Estimated by a model fitted to DFT

| Compound | Space group | System | Theory | Remark | Result |
|---|---|---|---|---|---|
| MgO | Fm-3m | substitutional Ni on the Mg site with one Al atom in place of a host Mg atom as its nearest neighbour | ML-estimated HSE06 | - | binding energy (positive if they attract) (Al_Mg(+1) + Ni_Mg(0) → Al_Mg–Ni_Mg(+1)) 0.02 eV |
| GaAs | F-43m | W_Ga bound to a nearest-neighbour Ga vacancy with charge 0, zinc-blende | surrogate r2SCAN | - | migration energy 2.2 eV |
| wurtzite AlN | - | nearest-neighbor pair of substitutional Ge on the Al sublattice and substitutional Cd on the Al sublattice | surrogate HSE06 | - | binding energy associated with Cd_Al(-1) + Ge_Al(-1) → Cd_Al–Ge_Al(-2) -0.19 eV |
| bixbyite In2O3 | - | complex of Al in place of one In atom and K replacing an In atom | surrogate HSE06 | - | binding energy for Al_In(0) + K_In(-2) → Al_In–K_In(-2) 0.32 eV |
| Hf0.5Zr0.5O2 in hafnia's polar orthorhombic form, with Hf and Zr in alternate (001) planes | - | single Zr vacancy in the first coordination shell of Sc at a site normally held by Hf | estimated HSE06 | - | binding energy with pair and constituents neutral 0.74 eV |
| rutile GeO2 | - | Cl at a site normally held by O in the first coordination shell of a single N interstitial | ML-predicted HSE06 | - | association energy for Cl_O(+1) + N_i(0) → Cl_O–N_i(+1) -0.24 eV |
| Si3N4 | P63/m | interstitial C in the -2 charge state, β-phase | ML-estimated HSE06 | - | energy barrier for diffusion (excluding formation) 1.08 eV |
| rhombohedral LaAlO3 | - | carbon in place of one oxygen atom paired with hafnium at an aluminum site | estimated HSE06 | shallow levels aren't counted | +5/+3 thermodynamic level (from VBM) 2.25 eV |
| ZrO2 | - | Ru on interstitial sites in charge state 0, tetragonal | surrogate r2SCAN | - | hopping barrier for long-range diffusion 1.79 eV |
| 4H-SiC | - | Pd on Si's site next to Zn on C's site | ML-estimated HSE06 | shallow levels aren't counted | E_C − ε(+2/+1) 2.98 eV |
| zircon-type ZrSiO4 | - | Al_Zr-C_O pair | ML-estimated HSE06 | - | pair binding energy for a Fermi level at mid-gap 1.38 eV |
| TaN | P-6m2 | Ba_N bound to a nearest-neighbour N vacancy, WC-type | surrogate r2SCAN | - | activation energy for migration 4.42 eV |